monoclinic ScPaSe4 (space group C2/m), neutral point defect V_Pa, Pa-rich by ML-r2SCAN → formation energy E_f 7.8 eV
interface of GaSb with GaSb0.375As0.625, (001) orientation, at the in-plane lattice constant of AlAs0.625P0.375 by ML-HSE06 + spin-orbit coupling (remark: this method failed a lab check) → E_v(GaSb) - E_v(GaAs0.625Sb0.375) 0.6 eV
β-In0.25Ga1.75O3/β-Al1.25In0.25Ga0.5O3 on β-Ga2O3(010) by an ML model of a dielectric-dependent hybrid + spin-orbit coupling (remark: this method failed a lab check) → E_c(β-Al1.25In0.25Ga0.5O3) - E_c(β-In0.25Ga1.75O3) 1.0 eV
film of CuZn(110) on SiO2(001) (α-cristobalite type) by ML-r²SCAN+rVV10 (remark: this method failed a lab check) → ideal work of separation (W_sep) 1.6 J/m²
amorphous Si47Hf30In23 oxide by ML-r2SCAN (remark: a learned potential made the glass) → static dielectric constant 10
cubic ScPtSb(100)/tetragonal Ba2ZnN2(001) stack, lattice match 2 by ML-r²SCAN+rVV10 with HSE06 band edges → E_v(ScPtSb) - E_v(Ba2ZnN2) 0.6 eV
Al(110)/single-layer ZrS3 contact by ML-r²SCAN+rVV10 with HSE06 band edges (remark: this method failed a lab check) → electron barrier height 0.1 eV
monoclinic PdAg2Sb2 (space group P21/m) by ML-r²SCAN+rVV10 → enthalpy of formation -0.1 eV atom⁻¹
YTe3 in bilayer form by ML-r²SCAN+rVV10 (remark: this method failed a lab check) → interfacial work of separation 0.38 J/m²
bcc W, Cu in dilute solid solution by ML-r2SCAN → solution energy referenced to the solute's elemental chemical potential 1.6 eV
hexagonal Cs3K3Te2Se4 (space group P-62m), neutral point defect V_Te, Te-rich by ML-r2SCAN → formation energy E_f 0.8 eV
UTaB3 (space group P63/mmc), (10-12) surface by ML-r2SCAN → surface energy σ 2.9 J/m²
interface of Zn0.875Mg0.125Se0.25Te0.75 with In0.25Al0.6875Ga0.0625As, (001) orientation, at the in-plane lattice constant of InAs0.75P0.25 by ML-HSE06 + spin-orbit coupling (remark: this method failed a lab check) → E_v(Zn0.875Mg0.125Se0.25Te0.75) - E_v(In0.25Al0.6875Ga0.0625As) -0.1 eV
amorphous SiO2-MgO-P2O5 (25.4 mol% MgO and 5.8 mol% P2O5, balance SiO2) by ML-r²SCAN+rVV10 (remark: a learned potential made the glass) → mass density ρ_m 2.4 g cm⁻³
TiP on AlN(000-1) by ML-r2SCAN → interface energy E_int 2.1 J/m²
triclinic In2Ag2Pd6Rh2Au (space group P-1) by ML-r2SCAN → plasma energy 3.7 eV
monoclinic Zr8GeSi7 (space group C2) by ML-r2SCAN → enthalpy of formation -0.9 eV atom⁻¹
cubic Sc (space group Im-3m), Ni in dilute solid solution by ML-r2SCAN → solution energy referenced to the solute's elemental chemical potential -0.1 eV
FeNiCuGe2 (space group Pmma), (001) surface by ML-r2SCAN → DFT-r2SCAN adsorption energy of atomic hydrogen -0.6 eV
rhombohedral Zr2GaN (space group R-3m) by ML-r2SCAN → plasma energy 4.2 eV
orthorhombic YSi5Ni2C (space group Immm) by ML-r²SCAN+rVV10 (remark: without LO-TO splitting) → highest optical phonon frequency at Γ 764 cm⁻¹
cubic PbS (space group Fm-3m), Pb vacancy (V_Pb) diffusion, ion charge: 2, path: the easiest by ML-r²SCAN+rVV10 on a learned potential's paths → diffusion energy barrier 1.7 eV
monoclinic Zn2CrF6 (space group P21/c), (100) face, from the bulk band edges by ML-r²SCAN+U → VBM depth below vacuum 5.1 eV
cubic KCl(100)/trigonal SiO2(10-10) stack by ML-r²SCAN+rVV10 with HSE06 band edges → E_v(KCl) - E_v(SiO2) 1.0 eV
Ba3Ru2Zn2Sc2O5 (space group I4/mmm), (101) surface by ML-r2SCAN → WF 2.4 eV
Ba3SnF8 (space group I4/mmm) by ML-GW (G0W0@HSE06) → estimated band gap E_g 7.7 eV
monoclinic Al4ZnGa2Co2Se12 (space group C2/c) by ML-HSE06 → estimated band gap E_g 2.3 eV
cubic YPd3Se4 (space group Pm-3n) by ML-r²SCAN, quasi-harmonic to first order → mean linear thermal expansion coefficient at 300 K from r2SCAN 9 ppm/K
tetragonal Be2SiGeN4 (space group I-4) by ML-r2SCAN → static relative permittivity 9
rhombohedral Ba(NH3)2Br2 (space group R-3m), neutral point defect V_N, N-rich by ML-r2SCAN → formation energy E_f 2.8 eV
tetragonal AgHgSeF (space group P4/nmm) by ML-HSE06 → estimated band gap E_g 0.5 eV
tetragonal Bi2MoO6 (space group I-42m) by ML-HSE06 → optical dielectric constant 4.9